Os₂Pd's ML-estimated average atomic volume is 13.91 Å^3. Nd₀.₄₃La₀.₅₇'s ML-estimated average atomic volume is 36.1 Å^3.